## CrNi2W (I-4m2)
ML-DFT (r2SCAN) results
ħω_p: 3.95 eV

## Cd3K2Te4 (Pnma)
ML-r²SCAN+rVV10 results
electron effective mass: 0.197 m0

## InNbO4(010) [P2/c] with a LaBO3(011) [Pnma] overlayer
ML-r²SCAN+rVV10 results
remark: this method failed a lab check
work of separation: 1.12 J m⁻²

## C16H6CoN10 (P21/c), (11-1) surface
ML-DFT (r2SCAN) results
γ_surf: 0.16 J m⁻²

## AlF6NaSr (Pna2_1)
ML-DFT (r2SCAN) results
electron effective mass: 0.55 m0

## CCaIr2(21-31) slab (P6_222)
ML-DFT (r2SCAN) results
γ_surf: 1.63 J m⁻²

## PdNb31N32 (Pm-3m)
ML-DFT (r2SCAN) results
bulk elastic modulus: 324 GPa

## CoGe4Ni6 (R-3m)
ML-DFT (r2SCAN) results
bulk elastic modulus: 176 GPa

## O16Sn7Ti (Immm), Sb_Sn center, growth conditions giving the lowest defect formation energy
ML-r²SCAN with HSE06 band edges results
remark: further charges may be stable
formation energy with the Fermi level at midgap: -1.25 eV

## ZnCr2O4(100) [Fd-3m] with a ZnSnF6(01-12) [R-3] overlayer
ML-r²SCAN+rVV10 with HSE06 band edges results
valence band offset ΔEv (positive if lower in ZnCr2O4): -3.07 eV

## Cd2NbO7Sb (P4_122), migration of the O vacancy, ion charge: -2, path: the easiest
ML-r²SCAN on a learned potential's paths results
Em: 0.81 eV

## cadmium diphosphide(101) slab (P4_32_12), from the bulk band edges
ML-hybrid DFT (HSE06) results
E_vac − E_VBM: 5.43 eV

## KNbO3/CaZr0.75Ti0.25O3 on LaIn0.5Lu0.5O3(001)
an ML model of a dielectric-dependent hybrid with spin–orbit coupling results
remark: this method failed a lab check
conduction band offset ΔEc (positive if lower in KNbO3): 1.48 eV

## B3C7Co3Fe3Lu7 (P4/mbm)
ML-DFT (r2SCAN) results
heat of formation: -0.45 eV atom⁻¹

## Ge2N6Na4Sr3 (P2), at 300 kelvin
ML-DFT (r2SCAN) results
isotopically pure lattice thermal conductivity: 1.90 W/(m K)

## Be12K(110) slab (I4/mmm)
ML-DFT (r2SCAN) results
γ_surf: 1.07 J m⁻²

## Ag2O5Zn2 (Pna2_1)
an ML model of an optimally tuned hybrid with spin-orbit coupling results
estimated VBM–CBM gap: 2.03 eV

## MnAu2S3 (P-31m), (10-10) surface
ML-DFT (r2SCAN) results
γ_surf: 0.33 J m⁻²

## Rh6Si(01-12) slab (R-3m)
ML-DFT (r2SCAN) results
γ_surf: 2.15 J m⁻²

## CaNi2Te2 (P6_3/mmc)
ML-r²SCAN+rVV10 results
heat of formation: -0.64 eV atom⁻¹

## CdMgO3Zn (P4/nmm)
ML-DD-RSH-CAM results
estimated VBM–CBM gap: 2.96 eV

## SrMnO3 (P63/mmc), (11-20) surface, from the bulk band edges
ML-r²SCAN+U results
E_vac − E_VBM: 6.41 eV

## ordered Mg0.8Zn0.2Te (I-4)
ML-HSEsol results
remark: without LO-TO splitting
highest-frequency Γ mode without LO–TO splitting: 272 cm⁻¹

## Pd2Sr5Zn5 (Cmcm), V_Zn^× center, Zn-rich chemical potentials
ML-DFT (r2SCAN) results
E_form: 0.69 eV